tetragonal SnO$_2$(100) with a tetragonal CuAl$_2$(211) overlayer, fit 3 by ML-r²SCAN+rVV10 with HSE06 band edges (remark: this method failed a lab check) => electron barrier -0.6 eV
P4/mmm Sr2Nb5O9(001) on Fm-3m PbSe(100) by ML-r²SCAN+rVV10 with HSE06 band edges (remark: this method failed a lab check) => electron barrier -0.7 eV
cubic PbS(100) with a C49 ZrSi$_2$(010) overlayer by ML-r²SCAN+rVV10 with HSE06 band edges (remark: this method failed a lab check) => electron barrier -0.2 eV
orthorhombic MoO$_3$(100) with a tetragonal ZrH$_2$(101) overlayer by ML-r²SCAN+rVV10 with HSE06 band edges (remark: this method failed a lab check) => electron barrier 0.2 eV